We used a machine-learned model to estimate what the named method would give for every value below; these are not calculations or measurements. Some random noise has been added.

The value we adopt for the ML-estimated HSE06 defect-pair binding energy (all species neutral, positive for attraction) of the nearest-neighbour configuration of substitutional Sn and substitutional Se on the Ge site in Ge (Fd-3m) is 0.62 eV.
In this work, the neutral binding energy (referenced to the two isolated neutral defects, positive if pairing is favoured) for SiGe with O substituting for Ge sitting right next to the C interstitial at the ML-estimated HSE06 level is 2.75 eV.
The predicted defect-defect binding energy for a single Be atom replacing Ge next to the In_Ge substitutional defect in SiGe (F-43m) (remark: all defects neutral), using ML-estimated HSE06, is 0.7 eV.
Density functional theory with ML-estimated HSE06 puts the neutral-state binding energy for Zr occupying one Ge site directly beside the Cl_i defect in germanium at 2.1 eV.
Based on ML-estimated HSE06, the interstitial-to-cluster binding energy for the Pt_i defect trapped by a dopant-vacancy complex of composition Te3V in Ge (remark: all defects neutral) is estimated at 1.6 eV.
What does ML-estimated HSE06 give for the attachment energy (one extra neutral interstitial joining a neutral cluster, positive if bound) of a vacancy decorated with four Sb on adjacent substitutional sites in germanium after capturing a single Na interstitial? 0.9 eV.
If you need the pairing energy (isolated neutral defects minus neutral pair, positive if bound) for an interstitial N atom and substitutional Hf on the Si site in adjacent positions in the Si (Fd-3m) lattice, ML-estimated HSE06 gives 2.5 eV.
